Machine-learning estimates, not calculations

Within surrogate HSE06, the 1NN complex of Mn on the Ga sublattice with Mn occupying one Ga site in hexagonal GaN (remark: shallow levels aren't counted) is found to have a ε(+2/+1) referenced to the valence band edge of 0.47 eV. Iodine on the oxygen site beside copper in place of one zinc atom in wurtzite ZnO was studied in surrogate HSE06 (remark: shallow levels aren't counted), where its thermodynamic charge transition level (+1/0) from the valence band equals 2.07 eV. Within surrogate HSE06, Be on Hf's site next to Sr on Hf's site in m-HfO2 (remark: shallow levels aren't counted) is found to have a ε(+1/0) referenced to the valence band edge of 0.54 eV. Within ML-estimated HSE06, Mo on In's site next to a vacancy of O in bixbyite In2O3 in Ia-3 (remark: shallow levels aren't counted) is found to have a transition level above valence band (+3/+2) of 2.01 eV. Within ML-HSE06, the first-neighbour pair formed by one Cl atom in place of a host N atom and the Cl-on-N substitution in wurtzite AlN in P63mc (remark: shallow levels aren't counted) is found to have a transition level above valence band (+1/0) of 4.82 eV. The first-neighbour pair formed by one Ge atom in place of a host Al atom and one Si atom in place of a host O atom in alpha-Al2O3 in R-3c was studied in surrogate HSE06 (remark: shallow levels aren't counted), where its thermodynamic charge transition level (0/-1) from the valence band equals 4.37 eV. Within ML-HSE, C replacing O complexed with a vanadium interstitial defect in m-ZrO2 (remark: shallow levels aren't counted) is found to have a (5+/8+) defect level above the top of the valence band of 2.11 eV. Within ML-predicted HSE06, the Re_B-V_N complex in bulk hexagonal BN (remark: shallow levels aren't counted) is found to have a -1/-2 charge-state transition energy above the VBM of 5.52 eV. The 1NN complex of Mg on the C sublattice with one Cl atom in an interstitial position in diamond was studied in ML-predicted HSE06 (remark: shallow levels aren't counted), where its ε(+1/0) referenced to the valence band edge equals 1.97 eV. Within estimated HSE06, a single Cu atom replacing Hf next to the Cu_Hf substitutional defect in HfZrO4 in Pc (an ordered alloy) (remark: shallow levels aren't counted) is found to have a E(0/-1) − E_VBM of 0.95 eV. Within estimated HSE06, Y on Ga's site next to a vacancy of Ga in GaSb-I (remark: shallow levels aren't counted) is found to have a E(-2/-3) − E_VBM of 0.44 eV. W on La's site next to W on La's site in rhombohedral perovskite LaAlO3 was studied in ML-predicted HSE06 (remark: shallow levels aren't counted), where its +4/+3 thermodynamic level (from VBM) equals 2.68 eV. Al on W's site next to interstitial S in 2H-WS2 was studied in ML-estimated HSE06 (remark: shallow levels aren't counted), where its transition level above valence band (0/-1) equals 0.17 eV. One Mg atom in place of a host Zn atom with the As_O substitutional defect as its nearest neighbour in crystalline InGaZnO4, with Ga and Zn ordered in rows was studied in ML-estimated HSE06 (remark: shallow levels aren't counted), where its energy of the 0/-1 transition above the valence band top equals 2.21 eV. The Cl_O-S_N pair in orthorhombic Si2N2O was studied in surrogate HSE06 (remark: shallow levels aren't counted), where its thermodynamic charge transition level (0/-2) from the valence band equals 5.59 eV. C on Si's site next to Sn on C's site in 4H-SiC was studied in surrogate HSE06 (remark: shallow levels aren't counted), where its transition level for +1/0 relative to the VBM equals 0.95 eV. A nearest-neighbor pair of La replacing a Zn atom and In at a Zn site in ZnTe in F-43m was studied in surrogate HSE06 (remark: shallow levels aren't counted), where its thermodynamic charge transition level (+2/0) from the valence band equals 2.22 eV. Within ML-estimated HSE06, the 1NN complex of substitutional Ge on the Si site with a vacancy on the Si sublattice in diamond cubic Si (remark: shallow levels aren't counted) is found to have a transition level for +1/0 relative to the VBM of 0.21 eV. Within ML-estimated HSE06, a single Ge atom replacing Ga and substitutional Cu on the Ga site side by side in beta-Ga2O3 (remark: shallow levels aren't counted) is found to have a transition level above valence band (+1/0) of 1.37 eV. Within ML-estimated HSE06, a vacancy left by a missing O atom immediately neighbouring Mg on the Sc sublattice in cubic Sc2O3 (remark: shallow levels aren't counted) is found to have a transition level above valence band (0/-1) of 4.67 eV. A vacancy left by a missing Si atom and substitutional As on the N site side by side in β-Si3N4 was studied in ML-HSE06 (remark: shallow levels aren't counted), where its position of the -3/-4 level above the VBM equals 4.46 eV. Substitutional B on the Si site and Be substituting for Si side by side in α-quartz SiO2 was studied in estimated HSE06 (remark: shallow levels aren't counted), where its transition level for -1/-2 relative to the VBM equals 3.55 eV. Within estimated HSE06, barium substituting for germanium next to titanium at a germanium site in α-quartz GeO2 in P3121 (remark: shallow levels aren't counted) is found to have a +2/+1 ionization level above the VBM of 0.81 eV. Within ML-HSE06, a complex of the B monovacancy and one Na atom in place of a host B atom at nearest-neighbour separation in c-BAs (remark: shallow levels aren't counted) is found to have a position of the 0/-1 level above the VBM of 0.8 eV. Within estimated HSE06, Hf substituting for Be and the N-on-O substitution on neighbouring sites in wurtzite BeO (remark: shallow levels aren't counted) is found to have a ε(+1/-1) above the valence band maximum of 7.62 eV. Within surrogate HSE06, the Y vacancy next to a C interstitial in bixbyite Y2O3 (remark: shallow levels aren't counted) is found to have a ε(-1/-2) referenced to the valence band edge of 4.19 eV. Within ML-HSE06, the first-neighbour pair formed by a single Ga vacancy and a single Fe interstitial in zinc-blende GaAs (remark: shallow levels aren't counted) is found to have a position of the 0/-1 level above the VBM of 0.18 eV. Within ML-predicted HSE06, substitutional As on the Mo sublattice next to Ti in place of one Mo atom in bulk 2H-MoS2 (remark: shallow levels aren't counted) is found to have an energy of the -1/-2 transition above the valence band top of 0.9 eV. The first-neighbour pair formed by the Cu interstitial and an empty Ge lattice site in SiGe, ordered as zinc blende (the real alloy is random) was studied in ML-HSE06 (remark: shallow levels aren't counted), where its E(+1/0) − E_VBM equals 0.07 eV. Substitutional Y on the Hf sublattice beside Mn substituting for Si in zircon-type HfSiO4 was studied in surrogate HSE06 (remark: shallow levels aren't counted), where its ε(-3/-4) above the valence band maximum equals 7.02 eV. Within surrogate HSE06, a C_O substitution paired with a H atom at an interstitial site in rutile TiO2 (remark: shallow levels aren't counted) is found to have a thermodynamic +7/+5 level above the valence band of 1.98 eV. Within surrogate HSE06, the Mg_Si substitutional defect as a nearest neighbour of a single Ti atom replacing Si in ZrSiO4 in I41/amd (remark: shallow levels aren't counted) is found to have a -2/-3 level, VBM-referenced of 5.87 eV.